# Surrogate-model predictions for possibly hypothetical materials (not first-principles results)

* SbGe (Imma): ML-r²SCAN+rVV10 rigidity modulus 29.1 GPa
* MnNiGe (P63/mmc): ML-DFT-r2SCAN rigidity modulus 60 GPa
* FeCo2Ca3 (P-1): ML-DFT-r2SCAN rigidity modulus 19.2 GPa
* K2Rb6Pt3Au2Cl12 (P-1): ML-DFT-r2SCAN rigidity modulus 6.3 GPa
* Hf5ZnAs3 (P63/mcm): ML-r²SCAN+rVV10 rigidity modulus 86 GPa
* MgRhIrCo (F-43m): ML-DFT-r2SCAN rigidity modulus 83 GPa
* PtGa2Al3 (P-4m2): ML-DFT-r2SCAN rigidity modulus 42.5 GPa
* SrHf3Rh6 (C2/m): ML-DFT-PBEsol rigidity modulus 47.1 GPa